Approximate values: calculated results with some random noise added.

The predicted segregation energy relative to the bulk for phosphorus incorporated interstitially in an amorphous Ti₀.₅₀(Si,Ge)0.50 film contacting Si₀.₅Ge₀.₅ (site 3 of sample 17, with 2 titanium, 2 germanium and 2 silicon neighbors), using approximate r²SCAN (VASP, unrelaxed), is -0.16 eV.
If approximate r²SCAN (VASP, unrelaxed, k points: 4, spin orbit: False) is used for a-Ni₀.₅₀Si₀.₅₀/Si interface model 4 with Sb_Si in plane 5 (site 3, 4 Si in the first shell), the resulting segregation energy relative to the bulk is -0.3 eV.
Property: segregation energy relative to the bulk; system: an amorphous Ti₀.₅₀Si₀.₅₀ contact on Si (sample 11) with Ga in place of the Si atom at site 1 in the film (adjacent to 6 Ti and 2 Si); approximate r²SCAN (VASP, relaxed) value: -0.72 eV.
The approximate r²SCAN (VASP, unrelaxed, k points: 4) value of the segregation energy relative to the bulk for Ga in a void of the film (site 2, with 1 Ti and 5 Ge as neighbours) at a contact of amorphous Ti0.50Ge0.50 on Ge, sample 1 is about 1.1 eV.
If you need the segregation energy relative to the bulk for an amorphous Ti₀.₅₀Si₀.₅₀ contact on Si (sample 10) with Se in place of the Si atom at site 9 in the film (adjacent to 5 Ti and 1 Si), approximate HSE06 + spin-orbit coupling gives -2.0 eV.
Estimated segregation energy relative to the bulk for an amorphous Ti₀.₅₀Si₀.₅₀ contact on Si (sample 1) with S in place of the Si atom at site 2 in the film (adjacent to 5 Ti and 3 Si) (approximate r²SCAN (Ansatz, on VASP's structure, cells: 2)): -1.7 eV.
Based on approximate r²SCAN (VASP, relaxed, k points: 4, spin orbit: False), the segregation energy relative to the bulk for the antimony impurity in a cavity of the amorphous Zr₀.₅₀Si₀.₅₀ overlayer at its contact with the silicon substrate (site 2, neighbouring 4 Zr and 5 Si, sample 2) is estimated at -0.35 eV.
This section concerns C_Ge on the film side of the a-Ti₀.₅₀(Si,Ge)0.50/Si₀.₅Ge₀.₅ interface (site 11, coordinated by 6 Ti and 2 Si, sample 10), whose segregation energy relative to the bulk in approximate r²SCAN (Ansatz, unrelaxed) is -0.42 eV.
[approximate r²SCAN (VASP, relaxed)] The segregation energy relative to the bulk for Sb for Ge in plane 3 (site 4, with 4 Si as neighbours) at a contact of amorphous Ni0.50(Si,Ge)0.50 on Si0.5Ge0.5, sample 2 is about -0.7 eV.
For As_Ge on the film side of the a-Ti₀.₆₂(Si,Ge)0.38/Si₀.₅Ge₀.₅ interface (site 7, coordinated by 8 Ti and 1 Si, sample 1), the segregation energy relative to the bulk at the approximate r²SCAN (VASP, unrelaxed, k points: 2) level of theory is -1.1 eV.
